Surrogate-model predictions for real and hypothetical materials (not calculations):

amorphous C11Te67Se22; ML-r2SCAN+rVV10 (remark: a learned potential made the glass); tensile modulus: 18.5 GPa
Nb-1212 (Sr2GdCu2NbO8) [I4/mcm, no. 140]; ML-r2SCAN; effective hole mass: 0.62 m0